# Values estimated by a neural network for materials that may not exist

With ML-r²SCAN, we obtain for Mg2HfRh4Ga (space group P4/mmm) a transverse sound speed of 2.9 km/s.
Calculations on Rb8Nb2Te9Ir2 (space group P321, #150) with ML-r²SCAN+rVV10 yield a transverse sound speed of 1.3 km/s.
Calculations on the Pd-Ag-Pt compound Pd9AgPt2 (space group P4/mmm, #123) with ML-r²SCAN yield a transverse sound speed of 2.1 km/s.
With ML-r²SCAN, we obtain for Sc2Mo3Ti4 (space group C2) a transverse sound speed of 2.6 km/s.